Neural-network predictions for real and hypothetical materials:

With ML-DFT-r2SCAN, we obtain for tetragonal AuBa2Ge (space group I-42d, #122) a plasma frequency ωp of 1.84 eV.
Calculations on Ti vacancy diffusion in monoclinic B12Sn5Ta4Ti8 (space group P2_1/m, #11) (path: the easiest) with ML-r2SCAN on a learned potential's paths yield a barrier height for migration of 3.10 eV.
With ML-r2SCAN+rVV10 with HSE06 band edges, we obtain for the monoclinic ZrMo2O8(001)/cubic BAs(110) interface a valence band offset ΔEv (positive if lower in BAs) of -3.64 eV.
Calculations on tetragonal CoGe4 (space group I4/mmm, #139) with ML-DFT-r2SCAN yield a bulk elastic modulus of 106 GPa.
Calculations on a dilute Mg solute in tetragonal zinc (Zn) (space group I4/mmm, #139) with ML-DFT-r2SCAN yield a solution enthalpy referenced to the pure solute element of 0.03 eV.
With ML-DFT-r2SCAN, we obtain for orthorhombic IrNb6Rh (space group Cmmm, #65) a modulus of elasticity in shear of 91 GPa.
With ML-r2SCAN+rVV10, we obtain for tetragonal Ag2FI (space group I-42d, #122) a me* of 0.264 m0.
Calculations on cubic Cr(100) on a rhombohedral TlBiS2(10-14) substrate with ML-r2SCAN+rVV10 with HSE06 band edges (remark: this method failed a lab check) yield a barrier height ΦBn of -0.36 eV.
With ML-DFT-HSE06, we obtain for cubic Cu6DyNaO8 (space group Pm-3, #200) (remark: 4f levels left out) an estimated VBM–CBM gap of 2.50 eV.
Calculations on tetragonal Al2CuZn3 (space group P4/m, #83) with ML-r2SCAN+rVV10 yield a plasma frequency ωp of 8.17 eV.
Calculations on C2/m SrBi2O4(100) on Fm-3m MgSe(100) with ML-r2SCAN+rVV10 with HSE06 band edges yield a valence band offset ΔEv (positive if lower in MgSe) of -1.34 eV.
Calculations on I-42d CuPN2(101) on R-3m RbHoO2(0001) with ML-r2SCAN+rVV10 with HSE06 band edges (remark: 4f levels left out) yield a valence band offset ΔEv (positive if lower in RbHoO2) of -0.96 eV.